Estimated by a model fitted to DFT

We ran estimated r²SCAN+rVV10 on Fm-3m La(111) on Cmcm InVO4(010) (remark: this method failed a lab check: work of separation) and found that its separation work is 3.71 J m-2.

When a ThNi$_2$(10$\bar{1}$0)/Sc$_2$Te$_3$(001) stack is calculated with estimated r²SCAN+rVV10 (remark: this method failed a lab check: work of separation), the separation work is 2.21 J m-2.

When a TaP(101)/AgInTe$_2$(110) stack is calculated with estimated r²SCAN+rVV10 (remark: this method failed a lab check: work of separation), the separation work is 1.68 J m-2.

We ran estimated r²SCAN+rVV10 on a Pt$_3$Te$_4$(0001)/K$_2$SnCl$_6$(100) stack (remark: this method failed a lab check: work of separation) and found that its separation work is 0.16 J m-2.

We ran estimated r²SCAN+rVV10 on a TaB$_2$(10$\bar{1}$1)/Cr(110) stack and found that its separation work is 4.65 J m-2.

We ran estimated r²SCAN+rVV10 on a LuPd(110)/Ta(100) stack and found that its separation work is 3.06 J m-2.

We ran estimated r²SCAN+rVV10 on a Sn(100)/VNi$_3$(001) stack and found that its separation work is 2.96 J m-2.

We ran estimated r²SCAN+rVV10 on an Ag(111)/LaBr$_3$(10$\bar{1}$0) stack (remark: this method failed a lab check: work of separation) and found that its separation work is 0.42 J m-2.

We ran estimated r²SCAN+rVV10 on a Zr$_5$Al$_3$C(10$\bar{1}$0)/TiTe$_2$(0001) stack and found that its separation work is 1.26 J m-2.

When the Pt(001)/Sr-ended SrHfO$_3$(010) (orthorhombic perovskite structure) interface is calculated with estimated r²SCAN+rVV10 (remark: this method failed a lab check: a work of adhesion's change between two substrates), the ideal work of separation (W$_{sep}$) is 1.5 J m-2.

When a ZnSnP$_2$(110)/Se(10$\bar{1}$0) stack is calculated with estimated r²SCAN+rVV10, the separation work is 0.37 J m-2.

We ran estimated r²SCAN+rVV10 on Fm-3m VH2(111) on Pnma Cr3C(010) and found that its separation work is 4.57 J m-2.

When a MgGeN$_2$(010)/Bi$_2$TeO$_6$(010) stack is calculated with estimated r²SCAN+rVV10, the separation work is 2.67 J m-2.

We ran estimated r²SCAN+rVV10 on an Y$_2$Ti$_2$O$_7$(110)/BeS(110) stack and found that its separation work is 0.96 J m-2.

We ran estimated r²SCAN+rVV10 on Fm-3m Xe(110) on I-42d AgInSe2(101) and found that its separation work is 0.18 J m-2.

When R32 Ni3S2(10-11) on P4/mmm TaRu(101) is calculated with estimated r²SCAN+rVV10, the separation work is 3.06 J m-2.

We ran estimated r²SCAN+rVV10 on a CdO(100)/CaGeN$_2$(001) stack and found that its separation work is 1.71 J m-2.

We ran estimated r²SCAN+rVV10 on a Ta$_2$GaC(0001)/Nb$_5$B$_6$(010) stack and found that its separation work is 4.87 J m-2.

When a Ta$_2$AlC(0001)/Co$_2$MnSn(110) stack is calculated with estimated r²SCAN+rVV10, the separation work is 4.73 J m-2.

When Fm-3m Co(100) on Pna21 ZnCl2(010) is calculated with estimated r²SCAN+rVV10 (remark: this method failed a lab check: work of separation), the separation work is 1.05 J m-2.

We ran estimated r²SCAN+rVV10 on an OsAl$_2$(001)/SnO$_2$(100) stack and found that its separation work is 2.48 J m-2.

We ran estimated r²SCAN+rVV10 on a K$_2$S(111)/WSe$_2$(0001) stack and found that its separation work is 0.24 J m-2.

When Pm-3n W(110) on Pca21 HfO2(110) is calculated with estimated r²SCAN+rVV10 (remark: this method failed a lab check: work of separation), the separation work is 3.04 J m-2.

When a MoN(10$\bar{1}$1)/ZrTe$_5$(021) stack is calculated with estimated r²SCAN+rVV10, the separation work is 1.43 J m-2.

We ran estimated r²SCAN+rVV10 on a MoP$_2$(111)/hexagonal CdSe(0001)A stack (remark: this method failed a lab check: work of separation) and found that its separation work is 0.65 J m-2.

When a HoHg(111)/Cs(110) stack is calculated with estimated r²SCAN+rVV10, the separation work is 0.8 J m-2.

We ran estimated r²SCAN+rVV10 on a NbAs(103)/Ba$_3$SnO(111) stack and found that its separation work is 1.67 J m-2.

We ran estimated r²SCAN+rVV10 on an InSiTe$_3$(0001)/Rb$_2$Te(111) stack and found that its separation work is 0.25 J m-2.

We ran estimated r²SCAN+rVV10 on P63/mmc Tm(0001) on P63/mmc BaAgSb(0001) (remark: this method failed a lab check: work of separation) and found that its separation work is 1.02 J m-2.

When the Pd(001)/Pd$_2$Si(10$\bar{1}$1) (Fe2P structure) interface is calculated with estimated r²SCAN+rVV10 (remark: this method has passed no lab check, and failed one on pairs that react), the ideal work of separation (W$_{sep}$) is 3.49 J m-2.

We ran estimated r²SCAN+rVV10 on a NiSi(111)/Rh(110) stack and found that its separation work is 5.33 J m-2.

We ran estimated r²SCAN+rVV10 on Fd-3m Ge(110) on I-4 ZnIn2Se4(100) and found that its separation work is 1.02 J m-2.